Output of a DFT surrogate for materials that may not exist (not simulated directly):

Calculations on YNbN2 (R3m) with ML-r2SCAN, quasi-harmonic to first order yield a mean linear thermal expansion at 300 K by r2SCAN of 5.6 10⁻⁶/K. Calculations on Ba3La2Bi3 (P63/mcm) with ML-r2SCAN+rVV10 yield a bulk modulus of 33.7 GPa. Calculations on ZrMn2C2(10-12) (P-3m1) with ML-RPBE yield an adsorption energy of OH by RPBE of -1.01 eV. Calculations on SrReCuAs2 (I-4m2) with ML-r2SCAN yield a bulk modulus of 69 GPa.